CoSi2(111) deposited on ScB2(0001) was studied in ML-r2SCAN+rVV10 (remark: this method failed a lab check), where its interfacial work of separation equals 4.23 J/m².
Bi2O2Se(103) deposited on RuP2(010) was studied in ML-r2SCAN+rVV10 (remark: this method failed a lab check), where its interfacial work of separation equals 1.09 J/m².